Surrogate-model predictions for possibly hypothetical materials:

According to ML-r2SCAN, Ba2Ca2TiGeO8 (P-1) has a mean linear thermal expansion at 300 K of 12.0 ppm/K.

At the ML-r²SCAN, quasi-harmonic to first order level, YbCo5 (P6/mmm) shows a mean linear thermal expansion at 300 K by r2SCAN of 13.2 10⁻⁶/K.

According to ML-r²SCAN, quasi-harmonic to first order, Np3Al2S2 (R-3m) has a mean linear thermal expansion at 300 K by r2SCAN of 11.5 10⁻⁶/K.

At the ML-r²SCAN, quasi-harmonic to first order level, Ta2Al4PdPt2 (Pca2_1) shows a mean linear thermal expansion at 300 K by r2SCAN of 7.4 10⁻⁶/K.

At the ML-r²SCAN, quasi-harmonic to first order level, Sr2SiO4 (Pnma) shows a mean linear thermal expansion at 300 K by r2SCAN of 7.7 10⁻⁶/K.

At the ML-r²SCAN, quasi-harmonic to first order level, MnCo7 (Fm-3m) shows a mean linear thermal expansion at 300 K by r2SCAN of 10.8 10⁻⁶/K.

According to ML-r2SCAN, Ba2In3Ni3Sn2 (Pnma) has a mean linear thermal expansion at 300 K of 16.6 ppm/K.

According to ML-r²SCAN+rVV10, Ga2SbAs (P-4m2) has a mean linear thermal expansion at 300 K of 6.6 ppm/K.

According to ML-r2SCAN, FeCuGe (Pbcm) has a mean linear thermal expansion at 300 K of 16.7 ppm/K.

At the ML-r²SCAN, quasi-harmonic to first order level, aluminum antimonate (P2/c) shows a mean linear thermal expansion at 300 K by r2SCAN of 4.9 10⁻⁶/K.

According to ML-r²SCAN+rVV10, quasi-harmonic to first order, ScMgPt (Pnma) has a mean linear thermal expansion at 300 K by r2SCAN of 11.3 10⁻⁶/K.

According to ML-r2SCAN, Sc3Ge2W2C7 (P2) has a mean linear thermal expansion at 300 K of 6.1 ppm/K.

At the ML-r²SCAN, quasi-harmonic to first order level, CsKCu12Ge2P2 (P2/m) shows a mean linear thermal expansion at 300 K by r2SCAN of 19.1 10⁻⁶/K.

At the ML-r²SCAN+rVV10 level, tin sesquisulfide (I4_1md) shows a mean linear thermal expansion at 300 K of 14.2 ppm/K.

According to ML-r2SCAN, TiCo7Au (R3) has a mean linear thermal expansion at 300 K of 12.2 ppm/K.

According to ML-r²SCAN+rVV10, quasi-harmonic to first order, Ba2Bi2O2Se3 (C2/m) has a mean linear thermal expansion at 300 K by r2SCAN of 15.3 10⁻⁶/K.

At the ML-r2SCAN level, Co9Sn2Ge (P-6m2) shows a mean linear thermal expansion at 300 K of 16.2 ppm/K.

At the ML-r²SCAN, quasi-harmonic to first order level, MgHfN2 (I4_1/amd) shows a mean linear thermal expansion at 300 K by r2SCAN of 8.4 10⁻⁶/K.

At the ML-r2SCAN level, Ta4PdPtW4C6 (P2/m) shows a mean linear thermal expansion at 300 K of 5.7 ppm/K.

According to ML-r²SCAN, quasi-harmonic to first order, beryllium acetylide (P6/mmm) has a mean linear thermal expansion at 300 K by r2SCAN of 8.2 10⁻⁶/K.

At the ML-r²SCAN, quasi-harmonic to first order level, olivine-type NaHoGeO4 shows a mean linear thermal expansion at 300 K by r2SCAN of 8.7 10⁻⁶/K.

At the ML-r2SCAN level, SrPtSb (I41md) shows a mean linear thermal expansion at 300 K of 11.9 ppm/K.

According to ML-r2SCAN, Ca3BeTe4 (I-42m) has a mean linear thermal expansion at 300 K of 7.7 ppm/K.

At the ML-r²SCAN, quasi-harmonic to first order level, IrB (Cmcm) shows a mean linear thermal expansion at 300 K by r2SCAN of 5.8 10⁻⁶/K.

According to ML-r²SCAN, quasi-harmonic to first order, Cu3RuS8 (R-3) has a mean linear thermal expansion at 300 K by r2SCAN of 12.6 10⁻⁶/K.

At the ML-r²SCAN, quasi-harmonic to first order level, Si2Al5PtB (P4/mmm) shows a mean linear thermal expansion at 300 K by r2SCAN of 9.3 10⁻⁶/K.

According to ML-r2SCAN, Mo2CoB2 (Immm) has a mean linear thermal expansion at 300 K of 5.7 ppm/K.

According to ML-r²SCAN, quasi-harmonic to first order, Al7B6Ge6N (R-3m) has a mean linear thermal expansion at 300 K by r2SCAN of 7.1 10⁻⁶/K.

According to ML-r²SCAN, quasi-harmonic to first order, Ca2SiO4 (P21/m) has a mean linear thermal expansion at 300 K by r2SCAN of 11.0 10⁻⁶/K.

According to ML-r2SCAN, NbNi3Pt4 (Pnnm) has a mean linear thermal expansion at 300 K of 9.9 ppm/K.

According to ML-r2SCAN, magnesium silicon phosphide (Pna2_1) has a mean linear thermal expansion at 300 K of 4.2 ppm/K.

According to ML-r²SCAN+rVV10, Cs3AgTe2 (R-3c) has a mean linear thermal expansion at 300 K of 24.6 ppm/K.